Neural-network predictions for possibly hypothetical materials (not simulated directly)

Ca$_{2}$Cl$_{2}$Cs$_{2}$Sn [I4/mmm] by ML-r2SCAN+rVV10 shifted to the HSE06 gap -> photovoltaic efficiency limit of a 0.5 μm film from direct optical transitions 19.4 %
ZnBiF5 [C2/c] by ML-r2SCAN shifted to the HSE06 gap with spin–orbit coupling -> photovoltaic efficiency limit of a 0.5 μm film from direct optical transitions 0.0 %
Cs$_{8}$O$_{12}$Pb$_{7}$Zn [R3] by ML-r2SCAN+rVV10 shifted to the HSE06 gap -> photovoltaic efficiency limit of a 0.5 μm film from direct optical transitions 6.5 %
BaCrO$_{7}$P$_{2}$ [P2$_{1}$/c] by ML-r2SCAN+U shifted to the HSE06 gap -> photovoltaic efficiency limit of a 0.5 μm film from direct optical transitions 0.1 %
Sr2CrGeO6 [I4/mmm] by ML-r2SCAN+U shifted to the HSE06 gap -> photovoltaic efficiency limit of a 0.5 μm film from direct optical transitions 9.8 %
CuF$_{6}$Zn$_{2}$ [P4$_{2}$/mnm] by ML-r2SCAN shifted to the HSE06 gap -> photovoltaic efficiency limit of a 0.5 μm film from direct optical transitions 0.0 %
Zn4Te3S [P-43m] by ML-r2SCAN+rVV10 shifted to the HSE06 gap -> photovoltaic efficiency limit of a 0.5 μm film from direct optical transitions 19.3 %
O$_{4}$PtSr$_{2}$ [Pbam] by ML-r2SCAN shifted to the HSE06 gap -> photovoltaic efficiency limit of a 0.5 μm film from direct optical transitions 3.7 %
AsCaNiO$_{9}$P$_{2}$ [Pnma] by ML-r2SCAN+U shifted to the HSE06 gap -> photovoltaic efficiency limit of a 0.5 μm film from direct optical transitions 0.5 %
CaNb$_{2}$O$_{7}$Rb$_{2}$ [C2/m] by ML-r2SCAN shifted to the HSE06 gap -> photovoltaic efficiency limit of a 0.5 μm film from direct optical transitions 0.0 %
C$_{17}$H$_{15}$NO$_{2}$S [P$\bar{1}$] by ML-r2SCAN+rVV10 shifted to the HSE06 gap -> photovoltaic efficiency limit of a 0.5 μm film from direct optical transitions 0.5 %
Cs2NaBPb2Br10 [Cc] by ML-r2SCAN shifted to the HSE06 gap with spin–orbit coupling -> photovoltaic efficiency limit of a 0.5 μm film from direct optical transitions 5.5 %
Ni₂NdSbO₆ [R3, No. 146] by ML-r2SCAN+U shifted to the HSE06 gap -> photovoltaic efficiency limit of a 0.5 μm film from direct optical transitions 0.1 %
NaCoInF6 [P42nm] by ML-r2SCAN+U shifted to the HSE06 gap -> photovoltaic efficiency limit of a 0.5 μm film from direct optical transitions 0.0 %
GdLaO$_{10}$Si$_{2}$Sm$_{2}$ [P$\bar{1}$] by ML-r2SCAN shifted to the HSE06 gap with spin–orbit coupling -> photovoltaic efficiency limit of a 0.5 μm film from direct optical transitions 0.0 %
CsHoO$_{27}$P$_{4}$Sb$_{6}$ [P1] by ML-r2SCAN shifted to the HSE06 gap -> photovoltaic efficiency limit of a 0.5 μm film from direct optical transitions 0.0 %
NaNiAgF4 [C2/m] by ML-r2SCAN shifted to the HSE06 gap -> photovoltaic efficiency limit of a 0.5 μm film from direct optical transitions 0.0 %
KNa$_{2}$NpS$_{4}$ [P2/m] by ML-r2SCAN+rVV10 shifted to the HSE06 gap -> photovoltaic efficiency limit of a 0.5 μm film from direct optical transitions 24.9 %
As$_{4}$GeIn$_{2}$Mg [I$\bar{4}$2m] by ML-r2SCAN+rVV10 shifted to the HSE06 gap -> photovoltaic efficiency limit of a 0.5 μm film from direct optical transitions 29.6 %
AgCa$_{2}$Cl$_{6}$Tl [Cm] by ML-r2SCAN+rVV10 shifted to the HSE06 gap -> photovoltaic efficiency limit of a 0.5 μm film from direct optical transitions 0.0 %
As$_{5}$Na$_{9}$P$_{6}$Zn$_{12}$ [Imm2] by ML-r2SCAN shifted to the HSE06 gap -> photovoltaic efficiency limit of a 0.5 μm film from direct optical transitions 22.1 %
AlCs$_{3}$Na$_{2}$O$_{10}$PRe [C2/m] by ML-r2SCAN shifted to the HSE06 gap -> photovoltaic efficiency limit of a 0.5 μm film from direct optical transitions 0.2 %
HRbSe [P2$_{1}$/m] by ML-r2SCAN+rVV10 shifted to the HSE06 gap -> photovoltaic efficiency limit of a 0.5 μm film from direct optical transitions 0.6 %
GaI$_{4}$K$_{2}$Tl [P2/m] by ML-r2SCAN+rVV10 shifted to the HSE06 gap -> photovoltaic efficiency limit of a 0.5 μm film from direct optical transitions 0.7 %
CaErNdSe$_{4}$ [P$\bar{1}$] by ML-r2SCAN shifted to the HSE06 gap -> photovoltaic efficiency limit of a 0.5 μm film from direct optical transitions 6.2 %
As$_{4}$In$_{3}$MgP$_{3}$Sr$_{5}$ [Pmn2$_{1}$] by ML-r2SCAN+rVV10 shifted to the HSE06 gap -> photovoltaic efficiency limit of a 0.5 μm film from direct optical transitions 27.1 %
Mo$_{2}$Nb$_{2}$O$_{11}$ [R$\bar{3}$m] by ML-r2SCAN+rVV10 shifted to the HSE06 gap -> photovoltaic efficiency limit of a 0.5 μm film from direct optical transitions 0.6 %
C2H8N10 [P21/c] by ML-r2SCAN+rVV10 shifted to the HSE06 gap -> photovoltaic efficiency limit of a 0.5 μm film from direct optical transitions 0.0 %
C$_{4}$H$_{6}$OBr$_{2}$S$_{2}$ [P$\bar{1}$] by ML-r2SCAN+rVV10 shifted to the HSE06 gap -> photovoltaic efficiency limit of a 0.5 μm film from direct optical transitions 0.5 %
Na9Be3B10O21(BO3) [R3] by ML-r2SCAN shifted to the HSE06 gap -> photovoltaic efficiency limit of a 0.5 μm film from direct optical transitions 0.0 %
C$_{6}$H$_{20}$GaN$_{2}$O$_{12}$ [P$\bar{1}$] by ML-r2SCAN+U+rVV10 shifted to the HSE06 gap -> photovoltaic efficiency limit of a 0.5 μm film from direct optical transitions 0.0 %
MnO$_{8}$W$_{2}$ [P$\bar{3}$] by ML-r2SCAN+U+rVV10 shifted to the HSE06 gap -> photovoltaic efficiency limit of a 0.5 μm film from direct optical transitions 0.8 %